Values estimated by a neural network (not first-principles results).

[ML-HSE] monoclinic S3 Sn2 [P2₁/m], tin vacancy defect (remark: further charges may be stable): (-/0) level relative to the valence band maximum = 0.09 eV
[ML-r²SCAN with HSE06 band edges] RhO₂/4H-SiC (0001) Schottky junction (remark: this method failed a lab check): barrier height Φ_Bn = 1.86 eV